Machine-learning estimates, not calculations

{"formula": "baddeleyite-type HfO2", "case": "C_O-Na_Hf complex", "xc": "ML-estimated hybrid DFT (HSE06)", "association energy for C_O^{4+} + Na_Hf^{3-} → (C_O–Na_Hf)^{1+} (> 0 is attractive) [eV]": 4.01}
{"formula": "diamond cubic Si", "sg": "Fd-3m", "case": "Pd on Si's site next to Se on Si's site", "xc": "surrogate hybrid DFT (HSE06)", "association energy for Pd_Si^{1-} + Se_Si^{1+} → (Pd_Si–Se_Si)^{0} (> 0 is attractive) [eV]": 1.48}